Machine-learning estimates, not calculations

At the estimated r2SCAN+rVV10 level, K2HgO2(110) (I4/mmm) with a PdSi(011) (Pnma) overlayer (remark: this method failed a lab check: work of separation) shows a work of separation per unit area of 2.1 J/m^2.

At the estimated r2SCAN+rVV10 level, PtCoO2(11-20) (R-3m) with a RhTe(10-10) (P63/mmc) overlayer shows a work of separation per unit area of 1.2 J/m^2.

According to estimated r2SCAN+rVV10, P4/mmm MnAl(001) on Pm-3m Sc3InN(111) has a work of separation per unit area of 2.9 J/m^2.

According to estimated r2SCAN+rVV10, I41md TaP(103) on P63/mmc Zr2InN(10-10) has a work of separation per unit area of 2.2 J/m^2.